Estimates, from a fitted model

# ML-estimated refractive index
K2ZnCr2H4O10 = 1.82
Co2Ag2TeBr2O6 = 2.13
CrPb1.75Cu0.25O5 = 2.37
AlGe = 4.89
Al6CdTe6S4 = 2.49
Lu5Ga3Ag2S13 = 2.47
KPtF5 = 1.53
Ag0.96Cu0.04Cl = 2.02
COSe = 1.68
Gd4Ti(SO)4 = 2.60
Sr3Fe2Si3O12 = 1.85
Ca2MgV2H4O10 = 1.84
Cs9Al2Ru2F23 = 1.49
Pr2CdTiO6 = 2.23
BaH12I2O6 = 1.64
ZnHgO2 = 2.27